Calculated results with some random noise added

Q: What does approximate HSE06 give for Mg on Al's site next to Ti on Al's site in α-Al2O3?
A: The thermodynamic +1/0 level above the valence band is 0.22 eV.